Machine-learned estimates follow: all values approximate what the named method would give, and none is a calculation or measurement. Some random noise has been added.

Note that the estimated r2SCAN+rVV10 relaxed separation work for the thallium (0001)/rock salt-structured tantalum nitride (110) interface with 8.6 chromium atoms per square nanometre (remark: this method has passed no lab check, and failed one on pairs that react) is 2.0 J/m².
In the estimated r²SCAN description of the platinum (111)/α-cristobalite-structured silica (101) junction incorporating fluorine at 4.9 atoms per nm² (remark: not checked against measurements), the relaxed separation energy per unit area is 0.6 J/m².
Evaluating the relaxed film-substrate work of separation for chromium (110) on VSi-terminated trivanadium silicide (001) with manganese at 0.42 monolayer coverage between them (remark: this method has passed no lab check, and failed one on pairs that react) with estimated r2SCAN+rVV10 gives about 5.0 J/m².
Here the work of separation (relaxed separated slabs minus the joined interface, per unit area, with the impurity on its preferred side) for silver (111) bonded to Ti-terminated Ti2SC (0001) with carbon at a dose of 3.2e14 cm^-2 in between (remark: not checked against measurements) is given by estimated r²SCAN as 2.3 J/m².
Q: What is the estimated r²SCAN film-substrate work of separation (including relaxation, with the impurity remaining on the surface where it is more stable) for an overlayer of tin (100) on hafnium nitride (001) with 8.9 sulfur atoms per square nanometre at the buried interface (remark: not checked against measurements)? A: about 0.5 J/m².
Within the estimated r2SCAN+rVV10 approximation, the relaxed separation energy per unit area for the titanium nitride (001)/baddeleyite-structured zirconia (-111) stack with 0.45 ML of chlorine between the layers (remark: this method failed a lab check: a work of adhesion's change between two substrates) takes the value about 0.5 J/m².
As for copper (001) on tin monoxide (001) with an amount of nitrogen equivalent to 0.78 ML trapped beneath the film (remark: this method failed a lab check: a work of adhesion's change between two substrates), the relaxed work of separation with estimated r2SCAN+rVV10 comes out at 0.4 J/m².
We report the estimated r2SCAN+rVV10 work of separation (relaxed separated slabs minus the joined interface, per unit area, with the impurity on its preferred side) for a layer of tin (100) on a substrate of W-terminated ditungsten boride (001) with a sheet density of 1.3e15 sulfur atoms per cm² sandwiched between them (remark: this method has passed no lab check, and failed one on pairs that react) as about 0.5 J/m².
